crystal; symmetry; system; theory; work function Φ [eV]
cubic LaZnCo8Ni7; Fm-3m; (221) surface plane; ML-r2SCAN meta-GGA; 3.88
hexagonal CaSrBi; P6_3/mmc; (10-12) surface plane; ML-r²SCAN+rVV10; 2.90
cubic Pd3Sn; Pm-3m; (221) surface plane; ML-DFT-LDA; 4.84
rhombohedral Ir2B3; R-3c; (10-11) surface plane; ML-r2SCAN meta-GGA; 5.18
orthorhombic Y2Fe5Al5; Pmmm; (001) surface plane; ML-r2SCAN meta-GGA; 3.81
tetragonal Hf5Fe2Ru8Sn2Al3; I4/mmm; (116) surface plane; ML-r²SCAN+rVV10; 4.32
tetragonal Ba4Sr2Cu3S9; I-4m2; (112) surface plane; ML-r²SCAN+rVV10; 4.24
La5Ge4; Pnma; (100) surface; ML-r²SCAN+rVV10; 2.58
trigonal Ho3Lu6CrC5; P-3m1; (0001) surface plane; ML-r2SCAN meta-GGA; 3.68
cubic Mn3Ni; Pm-3n; (310) surface plane; ML-DFT (PBEsol); 4.61
hexagonal Pd3CuSi2; P6/mmm; (20-21) surface plane; ML-r2SCAN meta-GGA; 4.75
La5Ga2Bi; I4/mcm; (001) surface; ML-r²SCAN+rVV10; 3.38
tetragonal Li7ZrSc2Al16Pb; P4mm; (110) surface plane; ML-r2SCAN meta-GGA; 3.74
HfNi2AgPt14Rh2; P21/m; (10-3) surface; ML-r2SCAN meta-GGA; 5.27
orthorhombic Ba2TiAs2; Ibam; (110) surface plane; ML-r2SCAN meta-GGA; 1.90
SrCa15; P4/mmm; (104) surface; ML-r2SCAN meta-GGA; 2.97
monoclinic V6SiP2Ru8Pt4; C2/m; (20-1) surface plane; ML-r2SCAN meta-GGA; 4.75
tetragonal V3Pt2; I4/mmm; (001) surface plane; ML-r2SCAN meta-GGA; 4.72
tetragonal Zr3Ni; I4/mmm; (101) surface plane; ML-r2SCAN meta-GGA; 3.47
Li3AgSn; R3m; (01-12) surface; ML-r2SCAN meta-GGA; 3.09
Ir2Pt6SbSi3; Cmmm; (021) surface; ML-r2SCAN meta-GGA; 4.95
trigonal Ta2Pd3CuAl6; P-3m1; (0001) surface plane; ML-DFT (PBEsol); 4.57
orthorhombic Ir6O; Fddd; (011) surface plane; ML-r2SCAN meta-GGA; 5.44
monoclinic La6CP2; P2_1/c; (010) surface plane; ML-r²SCAN+rVV10; 2.61
orthorhombic Ca3Pd; Pnma; (001) surface plane; ML-r2SCAN meta-GGA; 2.74
LuOs; Pm-3m; (110) surface; ML-r2SCAN meta-GGA; 3.97
cubic Ta4Zn6AgPd2; Fm-3m; (211) surface plane; ML-r2SCAN meta-GGA; 4.31
orthorhombic PrNiGe2; Cmcm; (001) surface plane; ML-r2SCAN meta-GGA; 3.92
orthorhombic Ca3Co; Cmcm; (010) surface plane; ML-r2SCAN meta-GGA; 2.78
Sc3Se3S; Cm; (010) surface; ML-r2SCAN meta-GGA; 3.91
ScCo3; R-3m; (10-11) surface; ML-r2SCAN meta-GGA; 3.27
monoclinic Ca6As2PS; P2/m; (001) surface plane; ML-r²SCAN+rVV10; 2.67